Machine-learning estimates, not calculations

With ML-estimated HSE06, we obtain for Sb occupying one Al site adjacent to the Mo-on-Al substitution in theta-Al2O3 (remark: shallow levels aren't counted) a ε(+4/+3) above the valence band maximum of 1.02 eV.
With ML-estimated HSE06, we obtain for Be on Ga's site next to interstitial Ni in wurtzite GaN (space group P63mc) (remark: shallow levels aren't counted) a 0/-1 level, VBM-referenced of 2.57 eV.
With surrogate HSE06, we obtain for a complex of beryllium substituting for hafnium and a C_i interstitial in monoclinic HfO2 (remark: shallow levels aren't counted) a transition level above valence band (+2/0) of 3.32 eV.
Calculations on platinum substituting for silicon next to tin on the silicon site in 3C-SiC with ML-predicted HSE06 (remark: shallow levels aren't counted) yield a ε(0/-1) referenced to the valence band edge of 1.18 eV.